Values estimated by a neural network for possibly hypothetical materials:

[an ML model of a learned potential] amorphous Ta50Sb30Sc11Mg9 oxynitride with 40% N: mass per unit volume = 6.1 g/cm3
[ML-r²SCAN] amorphous Al44N38Ta18 oxide (remark: a learned potential made the glass): static relative permittivity ε_r = 9
[ML-r2SCAN+rVV10] Ba₃GeO₂Ra₃Si (P2₁/c, monoclinic): predicted band-gap energy = 0.0 eV
[ML-HSE] MoSe₆Sr₂Ta (I4/m, tetragonal): heat of formation = -1.3 eV per atom
[an ML model of a dielectric-dependent hybrid + spin-orbit coupling] β-Al₁.₂₅Ga₀.₇₅O₃–β-Al₀.₅Ga₁.₅O₃ heterointerface grown on β-Al₀.₅In₀.₅GaO₃(010) (remark: this method failed a lab check): E_c(β-Al₀.₅Ga₁.₅O₃) - E_c(β-Al₁.₂₅Ga₀.₇₅O₃) = -0.8 eV
[ML-r2SCAN+rVV10] Pd(001) on C(0001) (graphite structure) (remark: this method failed a lab check): reversible work per unit area to separate the interface into two free surfaces = 0.7 J/m²
[ML-HSE] Ga₂O₃ (C2/m, monoclinic), Mg replacing Ga (remark: further charges may be stable): (+1/0) donor level above the valence band = 0.4 eV
[an ML model of a learned potential] amorphous Si₀.₄₉Ta₀.₂₉Lu₀.₂₂O₂.₀₃₅: mass per unit volume = 4.5 g/cm3